Al2Si2O7 (#2) was studied in ML-r2SCAN (remark: without LO-TO splitting), where its highest-frequency Γ mode without LO–TO splitting equals 1112 1/cm.
YHf3P4 (#194) was studied in ML-r2SCAN (remark: without LO-TO splitting), where its highest-frequency Γ mode without LO–TO splitting equals 376 1/cm.
Li4Ge (#198) was studied in ML-r2SCAN (remark: without LO-TO splitting), where its highest-frequency Γ mode without LO–TO splitting equals 431 1/cm.
Within ML-r2SCAN, Ba3Tm4V2O14 (#164) (remark: without LO-TO splitting) is found to have a highest-frequency Γ mode without LO–TO splitting of 857 1/cm.
Sr2LaTaO6 (Pc) was studied in ML-r2SCAN+U (remark: without LO-TO splitting), where its highest-frequency Γ mode without LO–TO splitting equals 756 1/cm.
Within ML-r2SCAN, La2O2(O2) (#38) (remark: without LO-TO splitting) is found to have a highest-frequency Γ mode without LO–TO splitting of 875 1/cm.
Within ML-r2SCAN+U, MnFeScRhO6 (#156) (remark: without LO-TO splitting) is found to have a highest-frequency Γ mode without LO–TO splitting of 691 1/cm.
SrMnO2 (#11) was studied in ML-r2SCAN (remark: without LO-TO splitting), where its highest-frequency Γ mode without LO–TO splitting equals 542 1/cm.
Within ML-r2SCAN+rVV10, Mg2GdBr7 (P21/c) (remark: without LO-TO splitting) is found to have a highest-frequency Γ mode without LO–TO splitting of 278 1/cm.
Within ML-r2SCAN, Zn2Sn3O8 (#186) (remark: without LO-TO splitting) is found to have a highest-frequency Γ mode without LO–TO splitting of 673 1/cm.
Within ML-r2SCAN, La3AgHgGeAs2S11 (#14) (remark: without LO-TO splitting) is found to have a highest-frequency Γ mode without LO–TO splitting of 422 1/cm.
Within ML-r2SCAN, MgAgTeF (#129) (remark: without LO-TO splitting) is found to have a highest-frequency Γ mode without LO–TO splitting of 329 1/cm.